Formula, Symmetry, Case, Theory, Remark, Result
mercury indium tin bromide (HgIn2SnBr4), C2/m, (001) slab, ML-r2SCAN+rVV10, -, surface energy 0.2 J/m2
manganese strontium fluoride (MnSrF4), P-1, "(1-11) slab, from the bulk band edges", ML-DFT-HSE06, -, ionization potential 6.8 eV
Al0.48B0.32Si0.2O1.6 glass, -, -, ML-r2SCAN with HSE06's shift, a learned potential made the glass; this method failed a lab check, predicted Tauc gap 6.6 eV
zinc-blende MgTe, -, F substituting for Te (F_Te), ML-DFT-HSE06, further charges may be stable, transition level above valence band (+1/0) 2.4 eV
Be2Cl3Br3, C2, -, ML-r2SCANh, -, electronic permittivity 2.7
Ti0.59Ge0.32Ta0.09O2.04 glass, -, -, ML-r2SCAN with HSE06's shift, a learned potential made the glass; this method failed a lab check, predicted Tauc gap 4.3 eV
S0.62Te0.33Ge0.05 glass, -, -, an ML model of a learned potential, -, density 3.6 g/cm³
Ti3Ru3AsBi2, P-62m, -, ML-r2SCAN+rVV10, -, predicted band gap 0.0 eV
Se0.45Ge0.29Si0.15Te0.11 glass, -, -, ML-DFT-HSE06, a learned potential made the glass, predicted gap without tail states 2.0 eV
strontium titanium oxide (Sr3Ti2O7), I4/mmm, -, ML-DFT-r2SCAN, -, electronic permittivity 4.9
"junction between GaSb and In0.0625Al0.9375As, coherently strained to (001)-oriented InP", -, -, ML-HSE06 + spin-orbit coupling, this method failed a lab check, hole barrier from the first layer into the second 1.3 eV
intermetallic LaCuGa5, P4/mmm, -, ML-DFT-r2SCAN, -, shear modulus 34 GPa
cubic SrO(100) with a hexagonal Dy(10-10) overlayer, -, -, ML-r2SCAN+rVV10 with HSE06 band edges, this method failed a lab check; 4f levels left out, electron barrier 0.3 eV
Pb3Ge2Se6, Fm-3, "neutral Se vacancy (V_Se), Se-rich", ML-DFT-r2SCAN, -, formation energy 1.4 eV
"tetragonal Cu2WS4(001)/monoclinic ScAl3N4(010) [wurtzite (11-20)], lattice match 2", -, -, ML-r2SCAN+rVV10 with HSE06 band edges, -, valence offset (film less substrate) -0.4 eV
BaErAgS3, C2/m, -, ML-r2SCANh, -, static dielectric constant 16